{"formula": "monolayer WS2 on NiSi2(110)", "xc": "ML-r²SCAN+rVV10 with HSE06 band edges", "remark": "this method failed a lab check", "electron barrier [eV]": 1.01}
{"formula": "monolayer h-BN on TiSe2", "xc": "ML-r²SCAN+rVV10 with HSE06 band edges", "remark": "this method failed a lab check", "electron barrier [eV]": 3.99}
{"formula": "Al(110)–WSSe monolayer (S side down) interface", "xc": "ML-r²SCAN+rVV10 with HSE06 band edges", "remark": "this method failed a lab check", "electron barrier [eV]": 0.31}
{"formula": "monolayer InSe on TaC(100)", "xc": "ML-r²SCAN+rVV10 with HSE06 band edges", "remark": "this method failed a lab check", "electron barrier [eV]": -0.01}
{"formula": "Cu(110)–MoS2 monolayer interface", "xc": "ML-r²SCAN+rVV10 with HSE06 band edges", "remark": "this method failed a lab check", "electron barrier [eV]": 0.49}
{"formula": "ZrSiTe–SnS monolayer interface", "xc": "ML-r²SCAN+rVV10 with HSE06 band edges", "remark": "this method failed a lab check", "electron barrier [eV]": 1.72}
{"formula": "Cr(100)–antimonene monolayer interface", "xc": "ML-r²SCAN+rVV10 with HSE06 band edges", "remark": "this method failed a lab check", "electron barrier [eV]": 1.11}
{"formula": "ZrSiTe–ZrS2 monolayer interface", "xc": "ML-r²SCAN+rVV10 with HSE06 band edges", "remark": "this method failed a lab check", "electron barrier [eV]": 0.29}
{"formula": "As(0001)–HfS2 monolayer interface", "xc": "ML-r²SCAN+rVV10 with HSE06 band edges", "remark": "this method failed a lab check", "electron barrier [eV]": 0.24}
{"formula": "1T-TaSe2–SnO monolayer interface", "xc": "ML-r²SCAN+rVV10 with HSE06 band edges", "remark": "this method failed a lab check", "electron barrier [eV]": 2.66}
{"formula": "IrO2(110)–SnS monolayer interface", "xc": "ML-r²SCAN+rVV10 with HSE06 band edges", "remark": "this method failed a lab check", "electron barrier [eV]": 1.14}
{"formula": "PtTe2–GeS monolayer interface", "xc": "ML-r²SCAN+rVV10 with HSE06 band edges", "remark": "this method failed a lab check", "electron barrier [eV]": 1.18}
{"formula": "monolayer ZrNCl on CoSi2(110)", "xc": "ML-r²SCAN+rVV10 with HSE06 band edges", "remark": "this method failed a lab check", "electron barrier [eV]": 0.34}
{"formula": "monolayer PdS2 on Ti3C2Cl2", "xc": "ML-r²SCAN+rVV10 with HSE06 band edges", "remark": "this method failed a lab check", "electron barrier [eV]": 0.64}
{"formula": "monolayer BiOI on Ti3C2Cl2", "xc": "ML-r²SCAN+rVV10 with HSE06 band edges", "remark": "this method failed a lab check", "electron barrier [eV]": -0.11}
{"formula": "NbC(100)–α-In2Se3 monolayer (octahedral In down) interface", "xc": "ML-r²SCAN+rVV10 with HSE06 band edges", "remark": "this method failed a lab check", "electron barrier [eV]": -0.53}